# Properties predicted by machine learning for possibly hypothetical materials (not first-principles results)

Cu6MnZr (space group Fm-3m)
functional: ML-r²SCAN
predicted bandgap: 0.00 eV

Ca4C3S (space group P-1)
functional: ML-r²SCAN
predicted bandgap: 0.00 eV